Machine-learning estimates (not calculations)

ML-r²SCAN run on Y3Sn4Ir2 [C2/m] finished: plasma frequency = 2.91 eV
ML-r2SCAN with HSE06 band edges run on ErH2 on top of Ge(110) (remark: this method failed a lab check; 4f levels left out) finished: electron barrier = 0.49 eV